Surrogate-model predictions for known or invented materials (not simulated directly):

Pt(111) on Li2SiO3(100) (lithium metasilicate structure); ML-r²SCAN+rVV10 with HSE06 band edges; n-type SBH 4.50 eV
K (110)/HfSiO<sub>4</sub> (100) (zircon type); ML-r²SCAN+rVV10 with HSE06 band edges; n-type SBH 1.52 eV
TiN (001)/LaScO<sub>3</sub> (010) (orthorhombic perovskite type); ML-r²SCAN+rVV10 with HSE06 band edges; n-type SBH 2.09 eV
NiAl (110)/LiTaO<sub>3</sub> (10−10) (lithium niobate type); ML-r²SCAN+rVV10 with HSE06 band edges; n-type SBH 1.10 eV
Ni (111)/LaScO<sub>3</sub> (001) (orthorhombic perovskite type); ML-r²SCAN+rVV10 with HSE06 band edges; n-type SBH 2.46 eV
Sb (0001)/MgF<sub>2</sub> (100) (rutile type); ML-r²SCAN+rVV10 with HSE06 band edges; n-type SBH 2.56 eV
Ru (0001)/KBr (001) (rock salt type); ML-r²SCAN+rVV10 with HSE06 band edges; n-type SBH 2.16 eV
Ba(110) on CaO(110) (rock salt structure); ML-r²SCAN+rVV10 with HSE06 band edges; n-type SBH 1.09 eV
Rh (111)/Al-terminated LiAlO<sub>2</sub> (101) (γ-LiAlO2 type); ML-r²SCAN+rVV10 with HSE06 band edges; n-type SBH 3.53 eV
Nb (110)/BaWO<sub>4</sub> (001) (scheelite type); ML-r²SCAN+rVV10 with HSE06 band edges; n-type SBH 1.48 eV
Au(111) on SnO2(101) (rutile structure); ML-r²SCAN+rVV10 with HSE06 band edges; n-type SBH 0.12 eV
Pd(111) on GaN(11−20) (wurtzite structure); ML-r²SCAN+rVV10 with HSE06 band edges; n-type SBH 1.61 eV
Os (0001)/SiO<sub>2</sub> (0001) (quartz structure); ML-r²SCAN+rVV10 with HSE06 band edges; n-type SBH 3.21 eV
Re (0001)/SnO (001) (litharge type); ML-r²SCAN+rVV10 with HSE06 band edges; n-type SBH -0.17 eV
TiN (001)/BeAl<sub>2</sub>O<sub>4</sub> (101) (olivine type); ML-r²SCAN+rVV10 with HSE06 band edges; n-type SBH 3.65 eV
Ir (001)/SiC (11−20) (4H structure); ML-r²SCAN+rVV10 with HSE06 band edges; n-type SBH 1.78 eV